Predictions of a model fitted to DFT for possibly hypothetical materials

Fe4Ti3O12 (P1) was studied in ML-r²SCAN+U (remark: without LO-TO splitting), where its highest phonon wavenumber at q = 0 (without LO–TO splitting) equals 770 cm^-1.
Within ML-r²SCAN+U, V2MnBaNa2O8 (P-3) (remark: without LO-TO splitting) is found to have a highest phonon wavenumber at q = 0 (without LO–TO splitting) of 908 cm^-1.
Within ML-r²SCANh, ZrScYO5 (Cm) (remark: without LO-TO splitting) is found to have a highest phonon wavenumber at q = 0 (without LO–TO splitting) of 719 cm^-1.
Within ML-r²SCAN+U, RhCoCa2O6 (C2/m) (remark: without LO-TO splitting) is found to have a highest phonon wavenumber at q = 0 (without LO–TO splitting) of 686 cm^-1.
Within ML-DFT-r2SCAN, Cr8AlMg3S16 (R3m) (remark: without LO-TO splitting) is found to have a highest phonon wavenumber at q = 0 (without LO–TO splitting) of 400 cm^-1.
Within ML-r²SCAN+rVV10, Rb2As2Se2S9 (P-62m) (remark: without LO-TO splitting) is found to have a highest phonon wavenumber at q = 0 (without LO–TO splitting) of 489 cm^-1.
Within ML-DFT-r2SCAN, Ag9Sc7Se15 (P21/c) (remark: without LO-TO splitting) is found to have a highest phonon wavenumber at q = 0 (without LO–TO splitting) of 273 cm^-1.
Within ML-DFT-r2SCAN, FeCo8S8 (Amm2) (remark: without LO-TO splitting) is found to have a highest phonon wavenumber at q = 0 (without LO–TO splitting) of 410 cm^-1.